Estimates, from a fitted model

Columns: ML-estimated forbidden gap [eV]; ML-estimated thermal conductivity κ [W/(cm K)]
Ti₄Co₂O₉F₂ | 2.25 0.026
Mg2Ag4Sn2GeSe9 | 1.49 0.0041
copper diiodide | 1.48 0.015
monoclinic ErC₄NO₉ (P2/c) | 5.14 0.028
Ni₃NaSr₂O₆ | 1.37 0.031
Ge0.6O2Si0.4 | 6.32 0.09
rhombohedral Ni₀.₉₈Ga₀.₀₂O (R3̄m) | 3.78 0.21
CsCu2BiCl2O3 | 2.06 0.013
ZrZn₂TeO₆ | 3.86 0.015
As0.19InP0.81 | 1.19 0.16
NaV₂TlO₆ | 2.60 0.014
Fe0.95O0.9S0.1 | 1.17 0.039
Cu2HgInSe4 | 0.65 0.020
orthorhombic CuHoSe₂.₇SrTe₀.₃ (Pnma) | 1.84 0.010
H₄B₄Te | 3.60 0.035
CdIn₂Te₃.₃O₀.₇ | 1.22 0.010
In₀.₉₉₅Se₀.₇₉₆S₀.₁₉₉B₀.₀₁ | 1.42 0.025
GaZnSbTe | 1.29 0.072
Sc₆Ca₆S₁₇ | 2.38 0.024
Pr₂SO₅ | 4.96 0.025
LiSb₃Bi₄O₁₂ | 2.99 0.012
K₂La₂Sb₂Se₀.₄₅S₈.₅₅ | 2.12 0.0079
Cu₀.₈₈Ag₀.₁In₀.₇₅Pd₀.₂₅Te₂ | 0.65 0.016
Ce₂SmCl₄F₅ | 4.05 0.014
GaSiS | 1.99 0.13
TlErSe₁.₉₅O₀.₀₅ | 1.46 0.009
Ag₃Cs₁₀P₇S₂₄ | 2.80 0.0053
NdHSe | 1.93 0.032
OsIn₂ | 0.13 0.076
Zn₂C | 1.30 0.14
In₀.₄Ga₀.₆As₀.₇P₀.₃ | 1.31 0.059
Ge₀.₁Pb₀.₇₁Se₀.₉S₀.₂₉ | 0.97 0.0042